Estimated by a model fitted to DFT

With ML-HSE, we obtain for the Al-Sr pair (AlHf–SrHf) in polar orthorhombic hafnium oxide (Pca2$_1$, no. 29) an E$_{bind}$ for Al$_\text{Hf}$′ + Sr$_\text{Hf}$′′ → (Al$_\text{Hf}$-Sr$_\text{Hf}$)′′′ (isolated defects minus complex) of 0.11 eV.